Output of a DFT surrogate for real and hypothetical materials (not simulated directly)

Calculations on an a-Si0.6P0.4O1.6N0.4 gate dielectric on WS2 monolayer with ML-r²SCAN with hybrid band edges (remark: a learned potential made the glass; this method failed a lab check) yield a conduction-band offset ΔEc (barrier for electrons) of 2.6 eV.
With ML-r2SCAN, we obtain for tantalum diarsenide (20-1) (space group C2/m) an electron work function of 5.1 eV.
Calculations on amorphous W57Ir22Fe21 with ML-r2SCAN (remark: a learned potential made the glass; the modulus is about 15% above a fully relaxed glass's) yield a Young's modulus E of 203 GPa.
Calculations on ordered Li3Se0.5S1.5 (01-12) (space group R-3) (from the bulk band edges) with ML-r²SCAN+rVV10 yield an ionization potential of 4.9 eV.
Calculations on an YNi/AlGaSb2(110) Schottky contact with ML-r2SCAN yield an energy per unit interface area of -0.7 J/m^2.
Calculations on Sn19Zn3CdSr3Ba (space group R3m) with ML-HSE06 yield an estimated band gap Eg of 0.0 eV.
Calculations on a neutral F vacancy defect in Mg2NF (space group Fmm2) (fluorine-rich environment) with ML-r2SCAN yield a formation energy of 6.1 eV.
Calculations on R-3m Bi2Se3(0001) on P3221 SiO2(10-11), fit 2 with ML-r²SCAN+rVV10 with HSE06 band edges yield a valence band step from the substrate to the film of 3.5 eV.
With ML-r²SCAN+rVV10, we obtain for AgRhBaSb2 (space group Pm-3m) an estimated band gap Eg of 0.0 eV.
Calculations on a neutral Ag vacancy defect in AgAsSe2 (space group C2/c) (silver-rich environment) with ML-r2SCAN yield a formation energy of 0.6 eV.
Calculations on melt-quenched amorphous Zr–Al–O–N (21.4 at.% Zr, 15.5 at.% Al, 57.5 at.% O and 5.7 at.% N) with ML-r2SCAN (remark: a learned potential made the glass) yield a total dielectric constant (electronic + ionic) of 18.
With ML-r²SCAN with HSE06's shift, we obtain for melt-quenched amorphous B37.7Mg2.8O59.4 (remark: a learned potential made the glass; this method failed a lab check) an estimated E_Tauc of 7.8 eV.
With an ML model of a dielectric-dependent hybrid with spin–orbit coupling, we obtain for the BaSnO3/NaSbO3 interface, (001) orientation, at the in-plane lattice constant of AgTa0.25Nb0.75O3 (remark: this method failed a lab check) a valence band step from the second layer to the first layer of 0.2 eV.
Calculations on Be2B2O5 (space group Cmc21) with ML-HSE06 yield a high-frequency dielectric constant ε∞ of 2.9.
With ML-HSE06, we obtain for N incorporated on the O sublattice in silicon(IV) oxide (space group C2/c) (remark: further charges may be stable) a charge-state transition level (1+/0) referenced to the VBM of 1.3 eV.
With ML-r2SCAN, we obtain for Pd6V3Ti3Mg8Lu6 (space group Fm-3m) an electron-phonon resistivity at 300 K of 117 uOhm cm.
Calculations on orthorhombic Ca2Si(001) covered by fcc Au(111) with ML-r²SCAN+rVV10 (remark: this method failed a lab check) yield an ideal work of separation of 2.1 J/m^2.
With ML-r²SCAN+U, we obtain for BaSr3Ti4O12 (space group Pnma) an incompressibility of 168 GPa.
Calculations on Nd vacancy hopping in PtCoNd2O6 (space group P21/c) (ion charge: 3, path: the easiest) with ML-r²SCAN+U on a learned potential's paths yield a migration barrier of 2.9 eV.
With ML-r²SCAN+rVV10, we obtain for HfVTe (space group F-43m) an estimated band gap Eg of 0.0 eV.
Calculations on RhOs5Ti6 (space group Immm) with ML-r2SCAN yield a modulus of elasticity in shear of 130 GPa.
With ML-r2SCAN, we obtain for ReInSrO6 (space group P-31c) a mh* of 5 m_e.
Calculations on NaSc5O8 (space group F-43m) (at 300 K) with ML-r2SCAN yield a monoisotopic lattice thermal conductivity of 11 W/mK.
Calculations on the In0.75Ga0.25As/In0.625Al0.375As0.5625P0.4375 interface, (001) orientation, at the in-plane lattice constant of InP with ML-HSE06 with spin–orbit coupling (remark: this method failed a lab check) yield a conduction band step from the first layer to the second layer of 0.7 eV.